Estimates from a network trained on simulations for materials that may not exist:

At the ML-r2SCAN with HSE06 band edges level, a TaPd₂ contact on InAs(100) (remark: this method failed a lab check) shows a Schottky barrier Φ_n of -0.33 eV. According to ML-r2SCAN meta-GGA, IrPt₂Se₄ in R3̄m, no. 166 has a predicted bandgap energy of 0.00 eV. According to ML-r2SCAN+rVV10, foordite SnNb₂O₆(100) deposited on orthorhombic Y₃TaO₇(010) (remark: this method failed a lab check) has an interfacial work of separation of 1.16 J m-2. At the ML-r2SCAN+rVV10 with HSE06 band edges level, rock-salt ThP(100) on chalcopyrite-type CuPN₂(110) (remark: this method failed a lab check) shows a Schottky barrier Φ_n of 1.95 eV. At the ML-r2SCAN on a learned potential's paths level, Pt migration by the interstitial mechanism in PtTi2Te6 in P-31m (path: the easiest) shows an activation energy for migration of 1.06 eV. According to ML-GW (G0W0 from HSE06), Pt₂KTe₃ in R3̄m, no. 166 has a predicted bandgap energy of 1.16 eV. According to ML-r2SCAN meta-GGA, the (100) surface of ScZn2Ga in Pnma has a workfunction of 3.69 eV. According to ML-r2SCAN+U, Fr3Rb2AtO6 in C2/m has a shear modulus G of 15.4 GPa.